Neural-network predictions (not simulated directly).

Formula; Symmetry; Theory; Direct absorption onset at α = 1 μm⁻¹ [eV]
F4 Mn1 Sn1; P4/nmm, tetragonal; ML-r2SCAN+rVV10 shifted to the HSE06 gap; 4.59
Bi1 F8 K3; C2/c, monoclinic; ML-r2SCAN shifted to the HSE06 gap; 4.56
C6 Fe1 N6 Na2 Rb1; P2_1/c, monoclinic; ML-r2SCAN shifted to the HSE06 gap; 3.28
CrSbTe; P213; ML-r2SCAN shifted to the HSE06 gap; 1.31
Ca4 Ge12 O33 Pb8; P-1, triclinic; ML-r2SCAN shifted to the HSE06 gap; 3.39
Br1 H1 Se1 Ti1; R3m, rhombohedral; ML-r2SCAN+rVV10 shifted to the HSE06 gap; 2.27
Bi2 Ga1 K2 Li1; Ibam, orthorhombic; ML-r2SCAN+rVV10 shifted to the HSE06 gap; 0.87
NiZrO3; R-3; ML-r2SCAN+U shifted to the HSE06 gap; 5.19